Neural-network predictions (not simulated directly).

Y₃Ge₅(011)/TlI(010) was studied in ML-r2SCAN+rVV10 (remark: this method failed a lab check), where its work per unit area to separate the interface into two free surfaces equals 0.58 J/m². Ni (331) was studied in ML-r²SCAN, where its work function φ equals 4.56 eV. the monolayer TiS₃/RuAl(110) interface was studied in ML-r2SCAN+rVV10 with HSE06 band edges (remark: this method failed a lab check), where its electron injection barrier equals 0.04 eV. Within ML-HSE06, monoclinic Ca₂Be₂As₂O (C2/m) is found to have an estimated energy band gap of 1.72 eV. Within ML-r²SCAN, Si₀.₄₉Al₀.₃₇Zr₀.₁₄O₀.₆₉₁N₀.₇₄₉ glass (remark: a learned potential made the glass) is found to have a low-frequency dielectric constant of 10.4. Within ML-r²SCAN, orthorhombic SnLa₆₃ (Fmm2) is found to have a formation energy of -0.03 eV atom⁻¹. triclinic Nb₂Sr₂O₇ (P1̄) was studied in ML-r²SCAN, where its ε(0) equals 10.1. Tc-doped Cu at 550 K was studied in ML-r²SCAN, where its Gibbs energy of GB segregation equals -0.30 eV. tetragonal Co₅Y₄ (I4/mmm) was studied in ML-PBEsol, where its room-temperature resistivity equals 80 μΩ-cm. The platinum–indium anti-site defect pair in tetragonal In₂Pt₉Mn (P4/mmm) (charge: 0) was studied in ML-r2SCAN+rVV10, where its close anti-site pair energy equals 0.52 eV. Within ML-r²SCAN, tetragonal Cr₂GaTi₈ (001) (P4/mmm) is found to have a surface energy σ of 1.76 J/m². Sc3AlVCr4Si3 (Cmcm) was studied in ML-r²SCAN, where its incompressibility equals 97 GPa.